Wherever a method is named below, the value is a machine-learned estimate of what it would give, not a calculation or measurement. Some random noise has been added.

Within ML-predicted HSE, the E_bind (energy released on pairing) for neutral defects for the Bi-Ca pair (Bi_La–Ca_La) in hexagonal La₂O₃ comes to 3.9 eV.
Note on corundum-structured Al₂O₃(112̄0) covered first with 9.4e14 atoms/cm² of B and then with Cu(111) (remark: this method failed a lab check: a work of adhesion's change between two substrates): work of separation with ML-predicted r2SCAN+rVV10 is 1.33 J/m².
At the ML-predicted r²SCAN level, the segregation energy (minimum dopant energy over interface sites minus its energy within the semiconductor) for As on a host lattice site located at the Ge(111)/NiSi boundary (remark: an idealized interface) is about -1.1 eV.
For the binding energy (positive if they attract) (between neutral defects) for Ge on Sn's site next to interstitial Mn in alpha-SnO (P4/nmm), the ML-predicted HSE value is about -0.27 eV.
Within ML-predicted r²SCAN, the relaxed work of separation (impurity left on the energetically preferred surface) for the TiN(001)/Zr-terminated ZrB₂(0001) boundary decorated with an amount of B equivalent to 0.23 ML (remark: not checked against measurements) comes to about 3.0 J/m².
For a film of TiN(001) on PtSi(011) with an amount of H equivalent to 0.15 ML at the interface (remark: not checked against measurements), we find the ML-predicted r²SCAN relaxed work of adhesion to be about 0.7 J/m².
Estimated defect-pair binding energy for one Ge atom in place of a host Te atom in the first coordination shell of the Mn adatom in single-layer MoTe₂ (remark: all defects neutral) (ML-predicted HSE): about 1.4 eV.
What does ML-predicted r²SCAN give for the interfacial dopant segregation energy of substitutional B located at the Si(111)/Ti₂In₅ boundary (remark: an idealized interface)? about -1.1 eV.
The ML-predicted HSE value of the binding energy (positive if they attract) (between neutral defects) for the vacancy-lithium pair (V_O–Li_i) in C-type Sc2O3 is about 0.3 eV.
